BeGeP2 (Pna21)
functional: ML-DFT-r2SCAN
clamped-ion permittivity ε_∞ computed with the r2SCAN functional: 9.7